In place of calculations or measurements, all entries below give a machine-learned model's estimate of what the named method would yield. Some random noise has been added.

If ML-DFT-r2SCAN is used for W (110)/B-terminated ScB2 (11-21) with O at an areal density of 8.4 nm^-2 between film and substrate (remark: not checked against measurements), the resulting relaxed work of separation is about 1.7 J/m^2.
The entry for the B2Se2V cluster in germanium records the ML-DFT-HSE06 cluster binding energy (isolated neutral vacancy and dopants minus the neutral cluster) as 4.85 eV.
Method: ML-DFT-r2SCAN; property: interfacial dopant segregation energy; structure: Te on the Si sublattice at the interface between TiGe2 (C54) and Si (111) (remark: an idealized interface); value: -0.86 eV.
Within ML-DFT-r2SCAN, the segregation energy (energy change on moving the dopant from inside the semiconductor to its most stable interface site) for a single S atom replacing Si in the interfacial region of Ti2In5/SiGe (100) (remark: an idealized interface) comes to about -3.2 eV.
If you need the E_bind (neutral defects, > 0 is attractive) for a Mn-on-Sn substitution complexed with a Cl interstitial defect (Mn_Sn–Cl_i) in cassiterite (tin(IV) oxide), ML-DFT-HSE06 gives 1.68 eV.
